# Predictions of a model fitted to DFT for materials that may not exist

With ML-hybrid DFT (HSE06), we obtain for NdAsO3 [P21/m] an ε_inf of 4.31.